Calculated results with some random noise added

compound  space group  case  theory  result
wurtzite GaN  P63mc  As on N's site next to Fe on Ga's site  approximate HSE06  binding energy of the neutral pair 0.36 eV
monoclinic HfO2  -  Zr on the Hf sublattice as a nearest neighbour of Zr occupying one Hf site  approximate HSE06  Fermi-level-dependent binding energy at the conduction band's bottom 0.03 eV
3C-SiC  -  one B atom in place of a host C atom paired with the V_C defect at nearest-neighbour distance  approximate HSE06  neutral binding energy 2.21 eV